CrO(OLi) in Pmn2₁, No. 31 by ML-r²SCAN+U shifted to the HSE06 gap → real refractive index (589 nm) 2.0
Cu₂CdGeTe₄ in I4̄, No. 82 by ML-r²SCAN+rVV10 shifted to the HSE06 gap → real refractive index (589 nm) 3.2